To the reader: each result here is what a machine-learned model estimates the named functional would give, not a calculation or measurement. Some random noise has been added.

Q: What is the ML-estimated r2SCAN work of separation (relaxed, with the impurity staying on whichever surface gives the lower energy) for Pt3Sn(111) on thortveitite-type Y2Si2O7(110) with 13.2 atoms/nm² of H where the two meet (remark: not checked against measurements)? A: about 0.5 J/m².
For reference, the ML-estimated r2SCAN minimum segregation energy (interface minus semiconductor interior, at the most favourable site) for the CaAl2 (relaxed from COD 1010450)/Si(111) interface with an interstitial Au atom (remark: an idealized interface) is -2.8 eV.
Applied to an interface holding 7.7 H atoms per square nanometre between Ag(111) and MgAl2O4(001) (spinel structure) (remark: not checked against measurements), ML-estimated r2SCAN gives the relaxed work of separation as 0.12 J/m².
For a system consisting of Au on a host lattice site paired with the La-on-Si substitution at nearest-neighbour distance in Si, the ML-estimated HSE06 neutral-pair binding energy (positive when the pair is more stable than its separate neutral parts) is 1.5 eV.
The ML-estimated r2SCAN+rVV10 prediction for the relaxed separation work of X1 oxyorthosilicate-type La2SiO5(-101) covered first with 6.9e14 atoms/cm² of Cl and then with CuPd(110) (remark: this method failed a lab check: a work of adhesion's change between two substrates) is about 0.7 J/m2.
Next is Cd at a site normally held by B and one Hf atom in an interstitial position on neighbouring sites in cubic BN, where ML-estimated HSE06 puts the binding energy (neutral pair relative to its separate neutral parts, positive if bound) at 4.8 eV.
Property: work of separation; system: NiAl(110) bonded to CoSi2(111) (fluorite structure) with O impurities at 1.0e15 cm⁻² in between (remark: this method has passed no lab check, and failed one on pairs that react); ML-estimated r2SCAN+rVV10 value: 0.85 J/m2.
